Surrogate-model predictions

We ran ML-r²SCAN+rVV10 on hexagonal Ru2B3(10-12) on CuAu-I-type MnPt(001) and found that its interfacial work of separation is 4.6 J m-2.
When Cmcm NbB(010) on I4/mmm Ba2SnO4(001) is calculated with ML-r²SCAN+rVV10 (remark: this method failed a lab check: work of separation), the interfacial work of separation is 1.3 J m-2.